Estimates, from a fitted model

For each compound: ML-estimated T_m [K]; ML-estimated mean atomic volume [Å³]
Rb2Pr9B7O25 = 1800, 13.5
BaCd = 1000, 37
PtPbSe3 = 1100, 24
Cr1.73Pt2.27 = 1900, 14.3
Cs2SeF6 = 690, 20
BaZr3SeO10 = 1900, 14.5
F = 78, 15.2
LiAl7O11 = 1900, 10.0
CsBaBr3 = 1000, 40
Cs3Ge2Br2Cl9 = 640, 31
Ta2Ru = 2600, 16.3
Ba3Pd [P6_3cm] = 860, 46
HfAlRe = 2300, 16.8
PrSeI = 1500, 34
Ir6Ga32S21 = 1300, 18.7
Cs2Sn(FSe3)2 = 710, 31